Q: What does ML-r2SCAN+rVV10, averaged at 300 K give for InZnCdOCl5 in P-1, no. 2?
A: The mean hole effective mass m_h* is 4.4 m₀.

Task: estimate the ML-r²SCAN result for a ScNiSi/diamond(110) stack.
Answer: interface energy 3.85 J/m²

Q: What does an ML model of a dielectric-dependent hybrid + SOC give for BaTi0.75Hf0.25O3/K0.5Na0.5Ta0.5Sb0.5O3 (substrate: SrTiO3(001)) (remark: this method failed a lab check)?
A: The conduction band offset of K0.5Na0.5Ta0.5Sb0.5O3 with respect to BaHf0.25Ti0.75O3 is 1.34 eV.

Q: What does ML-r2SCAN+rVV10 give for the (Cu_Te + Te_Cu) defect complex in Cu4Ba4Si2Te9 in Pbam, no. 55 (charge: 0)?
A: The site-exchange energy for two neighboring atoms is 2.80 eV.

Q: What does ML-HSE give for Ca2SiO4 in Fd-3m, no. 227?
A: The E_form is -2.89 eV per atom.

Q: What does ML-r2SCAN+rVV10 give for the (101) surface of Al2SiSe in I-42d?
A: The valence band maximum below the vacuum level is 4.89 eV.

Task: estimate the ML-r²SCAN result for an amorphous SiO2/HfO2 stack with a layer of germanium oxide (remark: a learned potential made the glass; this method failed a lab check; the HfO2 is largely crystalline).
Answer: threshold-voltage change (ΔV_TH) -0.060 V

Task: estimate the ML-r²SCAN result for Zn4PS2I (102) in I-42m, no. 121.
Answer: surface energy γ 0.44 J/m²